ML-r²SCAN with HSE06 band edges gives the point defect Hᵢ in Sn₂RuNiNb₂ (space group I4̄2d) (remark: further charges may be stable) a trap level E_t − E_v (+/0) of 0.56 eV. ML-HSE06 predicts that the point defect Ba_Sr in Sr₂SiO₄ (space group P2₁/c) (remark: further charges may be stable) has a trap level E_t − E_v (+/0) of 0.92 eV. ML-HSE06 predicts that the point defect V_Hf in Hf₂CuNaSe₅ (space group Cmcm) (remark: further charges may be stable) has a trap level E_t − E_v (+/0) of 0.04 eV. ML-DD-RSH-CAM predicts that the point defect Mn_Nb in NbCuO₃ (space group C2/m) (remark: further charges may be stable) has a trap level E_t − E_v (+/0) of 0.02 eV. ML-r²SCAN+rVV10 with HSE06 band edges gives the point defect Sn_In in InBa₃Se₄Br (space group I4/mcm) (remark: further charges may be stable) a trap level E_t − E_v (+/0) of 2.23 eV. ML-DD-RSH-CAM predicts that Nb on Si's site in Zn2Si2AsP3 (space group C2) (remark: further charges may be stable) has a trap level E_t − E_v (+/0) of 0.54 eV. ML-r²SCAN with HSE06 band edges predicts that the point defect Nᵢ in Zn₄Ge₆N₁₂S (space group I4̄3m) (remark: further charges may be stable) has a trap level E_t − E_v (+/0) of 1.57 eV. ML-HSE06 predicts that interstitial O in Sr2Sn3O8 (space group P21212) (remark: further charges may be stable) has a trap level E_t − E_v (+/0) of 1.18 eV. ML-r²SCAN with HSE06 band edges predicts that holmium on the copper site in Cu$_2$FeNbO$_6$ (space group Fm$\bar{3}$m) (remark: further charges may be stable; 4f levels left out) has a trap level E_t − E_v (+/0) of 2.37 eV. ML-HSE06 predicts that the point defect Sn_La in La₄N₂Se₃ (space group C2/c) (remark: further charges may be stable) has a trap level E_t − E_v (+/0) of 1.28 eV. ML-HSE06 predicts that F vacancy in K5V10O27F (space group Pm) (remark: further charges may be stable) has a trap level E_t − E_v (+/0) of 2.41 eV. ML-HSE06 predicts that the point defect Sn_Au in Au₂O₇Se₂ (space group Pba2) (remark: further charges may be stable) has a trap level E_t − E_v (+/0) of 1.88 eV. ML-HSE06 gives N on O's site in Bi6WO12 (space group R-3) (remark: further charges may be stable) a trap level E_t − E_v (+/0) of 0.67 eV. ML-HSE06 predicts that the point defect Cl_O in AlAgO₂ (space group Pna2₁) (remark: further charges may be stable) has a trap level E_t − E_v (+/0) of 2.35 eV. ML-r²SCAN with HSE06 band edges predicts that interstitial H in BaMo4O8(PO4)2 (space group I-42m) (remark: further charges may be stable) has a trap level E_t − E_v (+/0) of 1.82 eV. ML-DD-RSH-CAM predicts that the point defect Inᵢ in InFH·3H₂O (space group P2₁/c) (remark: further charges may be stable) has a trap level E_t − E_v (+/0) of 5.24 eV.